# A fitted model's guesses for possibly hypothetical materials (not first-principles results)

Compound, Theory, Remark, Gate threshold voltage shift [V]
amorphous SiO2/HfO2 with an oxide layer of 75% Ta and 25% Pr, ML-r2SCAN meta-GGA, a learned potential made the glass; this method failed a lab check; the HfO2 is largely crystalline, -0.241
amorphous SiO2–HfO2 dielectric stack incorporating a layer of Sn–Gd–O with cation fractions of 75% Sn and 25% Gd, ML-r2SCAN meta-GGA, a learned potential made the glass; this method failed a lab check; the HfO2 is largely crystalline, -0.120
amorphous SiO2–HfO2 dielectric stack incorporating a layer of Zr–Nb–O with cation fractions of 75% Zr and 25% Nb, ML-r2SCAN meta-GGA, a learned potential made the glass; this method failed a lab check; the HfO2 is largely crystalline, -0.087
amorphous SiO2–HfO2 dielectric stack incorporating a layer of Mg–Pr–O with cation fractions of 75% Mg and 25% Pr, ML-r2SCAN meta-GGA, a learned potential made the glass; this method failed a lab check; the HfO2 is largely crystalline, -0.435
amorphous SiO2–HfO2 dielectric stack incorporating a layer of Ca–Hg–O with cation fractions of 75% Ca and 25% Hg, ML-r2SCAN meta-GGA, a learned potential made the glass; this method failed a lab check; the HfO2 is largely crystalline, -1.011
amorphous SiO2–HfO2 dielectric stack incorporating a layer of Nb–Lu–O with cation fractions of 75% Nb and 25% Lu, ML-r2SCAN meta-GGA, a learned potential made the glass; this method failed a lab check; the HfO2 is largely crystalline, -0.095
amorphous SiO2/HfO2 with an oxide layer of 75% Sr and 25% Na, ML-r2SCAN meta-GGA, a learned potential made the glass; this method failed a lab check; the HfO2 is largely crystalline, -1.323
amorphous SiO2–HfO2 dielectric stack incorporating a layer of Sr–Pm–O with cation fractions of 75% Sr and 25% Pm, ML-r2SCAN meta-GGA, a learned potential made the glass; this method failed a lab check; the HfO2 is largely crystalline, -1.038